NbC(100)/WS2 monolayer contact; ML-r2SCAN+rVV10 with HSE06 band edges (remark: this method failed a lab check); n-type Schottky barrier height 0.23 eV
Ta2C(01-11) [P-3m1] on top of AgCuS(001) [Cmcm]; ML-r2SCAN+rVV10 (remark: this method failed a lab check); work of separation 2.56 J m⁻²
HfN(100) [Fm-3m] on top of SrAg5(10-10) [P6/mmm]; ML-r2SCAN+rVV10 (remark: this method failed a lab check); work of separation 1.72 J m⁻²
HgCdO2(11-1) [C2/m] on top of BaMoO3(100) [Pm-3m]; ML-r2SCAN+rVV10 (remark: this method failed a lab check); work of separation 1.85 J m⁻²